Compound; Symmetry; Case; Method; Remark; Result
orthorhombic LiCrTi2N4; Imma, no. 74; -; ML-DFT (r2SCAN); -; formation energy -1.41 eV/atom
monolayer GaS on NiSi2(110); -; -; ML-r2SCAN+rVV10 with HSE06 band edges; this method failed a lab check; electron barrier 1.08 eV
rhombohedral FeCo5Al4; R-3m, no. 166; neutral V_{Al}, in the aluminum-rich limit; ML-DFT (r2SCAN); -; formation energy 3.12 eV
monoclinic V4Ga3Al2(130) surface; C2/m, no. 12; -; ML-DFT (r2SCAN); -; surface energy 1.69 J/m2
triclinic Rb4Be2AsF13; P-1, no. 2; -; ML-DFT (r2SCAN); -; electronic permittivity 1.92
amorphous Y65Zr17La12Si6 oxide; -; -; ML-DFT (r2SCAN); a learned potential made the glass; static dielectric constant 19.6
orthorhombic CaHf2SnS6; Pmc21, no. 26; -; ML-r2SCAN+rVV10; -; shear modulus 28.3 GPa
tetragonal GeS2 (germanium disulphide); I-42d, no. 122; Fe_{Ge}; ML-DD-RSH-CAM; further charges may be stable; transition level above valence band (0/-1) 1.03 eV